Surrogate-model predictions for possibly hypothetical materials (not simulated directly):

[ML-HSE] ZnCd₂MgTe₄ in I4̄, no. 82, Li(Zn) (remark: further charges may be stable): (0/1-) level relative to the valence band maximum = 0.1 eV
[ML-r²SCAN] ZnSrTeO₅ in P6₃/m, no. 176: optical permittivity ε_opt = 3.5
[ML-r²SCAN] cadmium chromium selenide (CdCr₂Se₄) in C2/m, no. 12: K_0 = 61 GPa
[ML-r2SCAN+U] Ti₁₆O₃₁ in Amm2, no. 38: rigidity modulus = 72 GPa
[ML-r2SCAN on a learned potential's paths] magnesium molybdate (MgMoO₄) in I4₁/a, no. 88, interstitial magnesium diffusion, ion charge: 2, path: the easiest: migration barrier E_m = 0.7 eV
[ML-r2SCAN with HSE06's shift] non-crystalline La₁₈.₆Ti₁₀.₆Si₄Zr₃.₃O₆₃.₆ (remark: a learned potential made the glass; this method failed a lab check): estimated Tauc optical gap = 4.7 eV
[ML-r²SCAN] PtTa₂Y in Ama2, no. 40: K_0 = 159 GPa
[ML-r2SCAN+U] CuAuCrO5 in R-3: m_h* = 3.0 m₀
[ML-r²SCAN] YK₂IO₆ in P2₁/c, no. 14: electron effective mass = 0.7 m₀
[ML-r2SCAN+rVV10] HgCoGa₂ICl in Pm, no. 6: estimated band gap E_g = 0.0 eV
[ML-HSE06+SOC] Ge/In0.125Al0.6875Ga0.1875As on GaAs(001) (remark: this method failed a lab check): valence band discontinuity ΔE_v (positive if higher in the first layer) = 0.9 eV
[ML-r²SCAN] zinc orthotitanate (Zn₂TiO₄) in R3̄, no. 148: r2SCAN-calculated ε_inf = 3.6
[ML-r2SCAN+rVV10 with HSE06 band edges] monolayer MoTe2 on Pb(111) (remark: this method failed a lab check): Schottky barrier height for electrons = 0.4 eV
[ML-r²SCAN] Au₄Pt₄In₈ScCa₃(111) surface in P4/mmm, no. 123: work function φ = 3.9 eV
[ML-GGA-PBEsol] Zn₆SrSi₂ in P4/mmm, no. 123: rigidity modulus = 37 GPa
[ML-r2SCAN with HSE06 band edges] La₆HfO₁₆P₂ in C2, no. 5, Hfᵢ (remark: further charges may be stable): (1+/0) level relative to the valence band maximum = 5.2 eV